{"compound": "P-3m1 PdTe2(0001) on I-42d CdGeAs2(110)", "method": "ML-r2SCAN+rVV10 with HSE06 band edges", "remark": "this method failed a lab check", "Schottky barrier to the conduction band [eV]": 0.1}
{"compound": "GeSe(100) contacted by MnIr(110), fit 2", "method": "ML-r2SCAN+rVV10 with HSE06 band edges", "remark": "this method failed a lab check", "Schottky barrier to the conduction band [eV]": 0.4}
{"compound": "Ba3Nb2O8(01-12) contacted by Mo2N(001)", "method": "ML-r2SCAN+rVV10 with HSE06 band edges", "remark": "this method failed a lab check", "Schottky barrier to the conduction band [eV]": 1.7}
{"compound": "cubic CdS(110) contacted by BaAg2(112)", "method": "ML-r2SCAN+rVV10 with HSE06 band edges", "remark": "this method failed a lab check", "Schottky barrier to the conduction band [eV]": 0.1}
{"compound": "InGaSb2(100) [zincblende (110)] contacted by Tb(0001)", "method": "ML-r2SCAN+rVV10 with HSE06 band edges", "remark": "this method failed a lab check; 4f levels left out", "Schottky barrier to the conduction band [eV]": -0.1}
{"compound": "Na2S(110) contacted by Zr(10-11), fit 3", "method": "ML-r2SCAN+rVV10 with HSE06 band edges", "remark": "this method failed a lab check", "Schottky barrier to the conduction band [eV]": 0.2}
{"compound": "Im-3m V(110) on P21/c Pb2O3(100)", "method": "ML-r2SCAN+rVV10 with HSE06 band edges", "remark": "this method failed a lab check", "Schottky barrier to the conduction band [eV]": 0.4}
{"compound": "In2O3(110) contacted by BaNbO3(110)", "method": "ML-r2SCAN+rVV10 with HSE06 band edges", "remark": "this method failed a lab check", "Schottky barrier to the conduction band [eV]": -0.6}
{"compound": "NaCl(100) contacted by Au(110), fit 2", "method": "ML-r2SCAN+rVV10 with HSE06 band edges", "remark": "this method failed a lab check", "Schottky barrier to the conduction band [eV]": 3.1}
{"compound": "P4/mmm SrNb4O6(001) on P3121 Te(10-10), fit 2", "method": "ML-r2SCAN+rVV10 with HSE06 band edges", "remark": "this method failed a lab check", "Schottky barrier to the conduction band [eV]": 0.2}
{"compound": "CsS(010) contacted by YP(100)", "method": "ML-r2SCAN+rVV10 with HSE06 band edges", "remark": "this method failed a lab check", "Schottky barrier to the conduction band [eV]": 1.4}
{"compound": "Nd2O3(0001) contacted by Pd7Se2(001)", "method": "ML-r2SCAN+rVV10 with HSE06 band edges", "remark": "this method failed a lab check; 4f levels left out", "Schottky barrier to the conduction band [eV]": 2.7}